Formula & Symmetry & Method & Remark & ω$_{max}$(Γ) [cm-1] \\
\hline
Mg$_{4}$Si$_{3}$Bi$_{2}$Mo$_{3}$O$_{16}$ & Pmmm & ML-r2SCAN+rVV10 & without LO-TO splitting & 992 \\
zinc palladium rhodium sulfide (ZnPdRhS$_{4}$) & Imma & ML-r²SCAN & without LO-TO splitting & 382 \\
NZP-type CaTi$_{4}$(PO$_{4}$)$_{6}$ & - & ML-r²SCAN & without LO-TO splitting & 1238 \\
yttrium molybdenum oxide (Y$_{2}$MoO$_{6}$) & I$\bar{4}$2m & ML-HSE & without LO-TO splitting & 934 \\